Machine-learning estimates for materials that may not exist.

| crystal | space group | theory | remark | result |
|---|---|---|---|---|
| orthorhombic AlCsS₁₀Sn₄ | #71 | ML-r2SCAN+rVV10 | without LO-TO splitting | maximum zone-center phonon frequency (no LO-TO splitting) 417 cm⁻¹ |
| Co5Ni2Au | Pmmn | ML-DFT (r2SCAN) | - | E_f 0.07 eV atom⁻¹ |